Machine-learning estimates, not calculations

Os(0001) on La-ended La2SiO5(010) (X1 oxyorthosilicate structure); surrogate r2SCAN+rVV10 (remark: this method failed a lab check: a work of adhesion's change between two substrates); separation work 1.1 J/m^2
TiSe(10$\bar{1}$0)/MgO(100); surrogate r2SCAN+rVV10 (remark: this method failed a lab check: work of separation); ideal work of separation (W$_{sep}$) 0.3 J/m^2
VRh$_3$(110)/LaCuO$_3$(11$\bar{2}$0); surrogate r2SCAN+rVV10; ideal work of separation (W$_{sep}$) 4.1 J/m^2
Cmcm Nb2B3(010) on Fm-3m Pt(111); surrogate r2SCAN+rVV10; ideal work of separation (W$_{sep}$) 5.4 J/m^2
Y$_2$BiO$_2$(103)/TiSi$_2$(111) (Fddd); surrogate r2SCAN+rVV10; ideal work of separation (W$_{sep}$) 1.1 J/m^2
RbH(110)/InGaN$_2$(100) [wurtzite (11-20)]; surrogate r2SCAN+rVV10; ideal work of separation (W$_{sep}$) 1.2 J/m^2
I-42d CaGeN2(110) on P63mc CdSe(11-20); surrogate r2SCAN+rVV10; ideal work of separation (W$_{sep}$) 0.9 J/m^2
YH$_2$(110)/BaMoO$_4$(101); surrogate r2SCAN+rVV10 (remark: this method failed a lab check: work of separation); ideal work of separation (W$_{sep}$) 1.3 J/m^2
Sc$_2$C(0001)/Ti$_5$Si$_3$(10$\bar{1}$1); surrogate r2SCAN+rVV10; ideal work of separation (W$_{sep}$) 2.6 J/m^2
PrCd(100)/AlB2-type YSi$_2$(10$\bar{1}$1); surrogate r2SCAN+rVV10; ideal work of separation (W$_{sep}$) 2.1 J/m^2
BaMg$_2$P$_2$(10$\bar{1}$1)/InGaN$_2$(110) [wurtzite (10-10)]; surrogate r2SCAN+rVV10; ideal work of separation (W$_{sep}$) 1.3 J/m^2
PrMg(100)/WO$_3$(001); surrogate r2SCAN+rVV10 (remark: this method failed a lab check: work of separation); ideal work of separation (W$_{sep}$) 4.1 J/m^2
IrSi(011)/Nb$_5$Te$_4$(100); surrogate r2SCAN+rVV10; ideal work of separation (W$_{sep}$) 1.3 J/m^2
ZrS$_2$(0001)/CeO$_2$(111); surrogate r2SCAN+rVV10; ideal work of separation (W$_{sep}$) 0.5 J/m^2
Fe$_4$N(110)/Sb$_2$Te(0001); surrogate r2SCAN+rVV10; ideal work of separation (W$_{sep}$) 1.9 J/m^2
CuAl2-type Ni$_2$B(101) with a Pt(001) overlayer; surrogate r2SCAN+rVV10 (remark: this method has passed no lab check, and failed one on pairs that react); separation work 4.3 J/m^2
TbTe(100)/Ca$_4$Al$_6$O$_{13}$(100); surrogate r2SCAN+rVV10 (remark: this method failed a lab check: work of separation); ideal work of separation (W$_{sep}$) 0.9 J/m^2
Ga$_4$GeO$_8$(20$\bar{1}$)/SiC(110) (F$\bar{4}$3m); surrogate r2SCAN+rVV10; ideal work of separation (W$_{sep}$) 1.6 J/m^2
K$_2$Pt(111)/RuTe$_2$(111); surrogate r2SCAN+rVV10; ideal work of separation (W$_{sep}$) 1.1 J/m^2
YPd$_3$(110)/cubic ZrO$_2$(110); surrogate r2SCAN+rVV10 (remark: this method failed a lab check: work of separation); ideal work of separation (W$_{sep}$) 1.6 J/m^2
P63/m Nb3Te4(10-10) on Pm-3m PdCu3(110); surrogate r2SCAN+rVV10; ideal work of separation (W$_{sep}$) 2.1 J/m^2
NbP(001)/MnIr(110); surrogate r2SCAN+rVV10; ideal work of separation (W$_{sep}$) 4.3 J/m^2
CrB-type YSi(111) with a Na(110) overlayer; surrogate r2SCAN+rVV10 (remark: this method has passed no lab check, and failed one on pairs that react); separation work 0.8 J/m^2
Co$_2$Al$_9$(001)/TaMoN(001); surrogate r2SCAN+rVV10; ideal work of separation (W$_{sep}$) 2.4 J/m^2
tetragonal BaTiO$_3$(100)/SnF$_4$(001); surrogate r2SCAN+rVV10; ideal work of separation (W$_{sep}$) 0.7 J/m^2
LaTe(100)/BAs(100); surrogate r2SCAN+rVV10 (remark: this method failed a lab check: work of separation); ideal work of separation (W$_{sep}$) 1.7 J/m^2
RbHoS$_2$(0001)/GaP(111)B; surrogate r2SCAN+rVV10; ideal work of separation (W$_{sep}$) 0.5 J/m^2
HoHg(100)/Zr$_2$Ni(101); surrogate r2SCAN+rVV10; ideal work of separation (W$_{sep}$) 3 J/m^2
WB$_2$(0001)/NbGe$_2$(0001); surrogate r2SCAN+rVV10; ideal work of separation (W$_{sep}$) 5.3 J/m^2
F-43m VFeSb(110) on P63/mmc MoS2(0001); surrogate r2SCAN+rVV10; ideal work of separation (W$_{sep}$) 0.8 J/m^2
Pnma CaSnO3(010) on Pnnm FeAs2(010); surrogate r2SCAN+rVV10; ideal work of separation (W$_{sep}$) 1.4 J/m^2
Ta-terminated 211 MAX-type Ta$_2$AlC(0001) with an Al(001) overlayer; surrogate r2SCAN+rVV10 (remark: this method has passed no lab check, and failed one on pairs that react); separation work 4.3 J/m^2